Within ML-r2SCAN+rVV10 with HSE06 band edges, the Nb2CS2/ML WSSe (S side down) contact (remark: this method failed a lab check) is found to have an n-type Schottky barrier of 1.51 eV.

ordered Sr0.25Ca0.75 [C2/m] was studied in ML-r²SCAN, where its bulk modulus B equals 15.3 GPa.

TaCo2Ga on AlGaN2(0001) was studied in ML-r²SCAN, where its interfacial energy equals 2.33 J/m2.

InTaSe5 (indium tantalum selenide) [P2_1/c] was studied in ML-r2SCANh, where its static εr equals 16.2.